ML-r2SCAN predicts that TaMgO3 (R-3) has a C12 of 144 GPa.